Estimates, from a fitted model

CoGdAs (P4/nmm) features an ML-estimated out-of-plane lattice constant of 6.49 Å.
In2RbSb4 (I4/mcm) features an ML-estimated cell parameter c of 11.57 Angstrom.